Estimates from a network trained on simulations for known or invented materials:

- CaZnO2 (space group P3121): ML-r²SCAN0 formation enthalpy -2.4 eV atom⁻¹